Surrogate-model predictions

* zircon, ZrSiO4, Li substituting for Zr as a nearest neighbour of one H atom in an interstitial position: estimated HSE06 complex binding energy for total charge -4 -0.9 eV
* 4H-SiC [P63mc], nearest-neighbor pair of Se substituting for Si and P at a Si site: estimated HSE06 binding energy, neutral complex from neutral partners 0.47 eV
* monoclinic ZrO2, P_O-H_i pair: ML-predicted HSE06 neutral-state association energy 3.65 eV
* monoclinic HfO2, nearest-neighbour configuration of substitutional La on the Hf site and N at an interstitial site: ML-predicted HSE06 binding energy of the +2 complex 1.22 eV
* InGaZnO4 [P2/m], Y on Ga's site next to interstitial F, an ordered alloy: estimated HSE06 energy released by the reaction Y_Ga(0) + F_i(+1) → Y_Ga–F_i(+1) 0.64 eV
* diamond cubic Si, nearest-neighbor pair of an extra, interstitial K atom and a F_i interstitial: ML-HSE06 binding energy (attraction positive) for F_i(-1) + K_i(+1) → F_i–K_i(0) 0.86 eV
* hafnon, HfSiO4, Nb_Si substitutional defect with Al at a site normally held by Hf as its nearest neighbour: surrogate HSE06 pair binding energy (Al_Hf(-1) + Nb_Si(-1) → Al_Hf–Nb_Si(-2)) 0.17 eV
* wurtzite ZnO, H interstitial next to interstitial Zn: ML-predicted HSE06 binding energy at E_F = the conduction band's bottom -0.23 eV
* rutile GeO2, complex of an extra, interstitial Cl atom and interstitial O: ML-estimated HSE06 binding energy with the Fermi level at the valence band's top 0 eV
* antiferrodistortive SrTiO3, Hf_Sr-V_O complex: estimated HSE06 binding energy for E_F pinned at mid-gap 0.06 eV
* beta-gallium sesquioxide [C2/m, No. 12], complex of vanadium at an interstitial site and oxygen-site sulfur: ML-estimated HSE06 E_bind (S_O⁰ + vanadium_i⁰ -> (S_O-vanadium_i)⁰, positive means attraction) 0.15 eV
* α-Al2O3, N atom occupying an O site beside Ga on the Al site: ML-HSE06 complex binding energy, Ga_Al(0) + N_O(+3) → Ga_Al–N_O(+3) 0.23 eV
* wurtzite GaN, Sc on the Ga site paired with a Cu_i interstitial: estimated HSE06 association energy for Sc_Ga(0) + Cu_i(+2) → Sc_Ga–Cu_i(+2) 0.28 eV
* diamond, N occupying one C site next to Ag substituting for C: ML-predicted HSE06 binding energy evaluated at the conduction band's bottom 3.02 eV
* bixbyite In2O3, 1NN complex of the Ca-on-In substitution with the Ca-on-In substitution: estimated HSE06 binding energy (positive if they attract) (Ca_In(-1) + Ca_In(-1) → Ca_In–Ca_In(-2)) -0.46 eV
* diamond-cubic Ge [Fd-3m], extra, interstitial N atom beside a C atom at an interstitial site: ML-estimated HSE06 binding energy of the 0 complex 2.52 eV
* Hf0.5Zr0.5O2 in hafnia's polar orthorhombic form, with Hf and Zr in alternate (001) planes, Se_O substitutional defect in the first coordination shell of F at a site normally held by O: estimated HSE06 energy lowering upon pairing, F_O(+1) + Se_O(0) → F_O–Se_O(+1) 0.23 eV
* rhombohedral LaAlO3, Ge_La-Sr_Al complex: ML-predicted HSE06 pair binding energy for a Fermi level at the valence band's top 0.84 eV
* zinc-blende SiGe [F-43m], fluorine on the germanium site paired with niobium at a germanium site, an ordered alloy: ML-predicted HSE06 binding energy (positive if they attract) (F_Ge(0) + Nb_Ge(0) → F_Ge–Nb_Ge(0)) 1.21 eV
* cubic Y2O3 [Ia-3], one Ta atom in place of a host Y atom next to substitutional Sn on the Y site: ML-HSE06 binding energy (positive if they attract) (Sn_Y(-2) + Ta_Y(0) → Sn_Y–Ta_Y(-2)) 0.82 eV
* rutile SnO2, Al occupying one Sn site directly beside Be on the Sn sublattice: ML-predicted HSE06 stabilization energy of the pair in Al_Sn(-1) + Be_Sn(-1) → Al_Sn–Be_Sn(-2) 0.04 eV
* beta-Si3N4 [P63/m], 1NN complex of the S-on-N substitution with the Si vacancy: estimated HSE06 binding energy, neutral complex from neutral partners 7.46 eV
* zinc-blende GaP [F-43m], Be_i interstitial beside a W atom occupying a Ga site: ML-estimated HSE06 pair binding energy for a Fermi level at the conduction band's bottom 0.92 eV
* alpha-quartz SiO2, one O atom in an interstitial position with the K_i defect as its nearest neighbour: surrogate HSE06 neutral complex dissociation energy 5.04 eV
* sinoite (Si2N2O), Mn on the Si sublattice immediately neighbouring a single Ba atom replacing Si: ML-predicted HSE06 neutral binding energy 1.1 eV
* fluorite CaF2, P substituting for F next to Y at a Ca site: ML-predicted HSE06 binding energy (positive if they attract) (P_F(-2) + Y_Ca(+1) → P_F–Y_Ca(-1)) 1.83 eV
* zinc-blende InP [F-43m], vacancy on the indium site beside nitrogen on the phosphorus site: ML-predicted HSE06 reaction energy gain for N_P(0) + v_In(0) → N_P–v_In(0) 0.16 eV
* 2H-WSe2 [P63/mmc], titanium substituting for tungsten paired with interstitial nickel: ML-HSE06 association energy for Ti_W(-1) + Ni_i(+1) → Ti_W–Ni_i(0) 0.79 eV
* wurtzite AlN, As_N-Be_Al pair: estimated HSE06 energy gain upon As_N(+1) + Be_Al(-1) → As_N–Be_Al(0) 1.66 eV
* anatase TiO2 [I41/amd], complex of Cu in place of one Ti atom and a H_i interstitial: ML-HSE06 stabilization energy of the pair in Cu_Ti(-1) + H_i(+1) → Cu_Ti–H_i(0) 0.5 eV
* zinc-blende GaAs, substitutional In on the Ga sublattice next to P at an As site: estimated HSE06 binding energy for In_Ga(0) + P_As(0) → In_Ga–P_As(0) 0.07 eV
* zinc-blende CdTe [F-43m], nearest-neighbour configuration of the F_Te substitutional defect and a single Ti atom replacing Cd: ML-predicted HSE06 fixed-charge binding energy (q = +1) 0.54 eV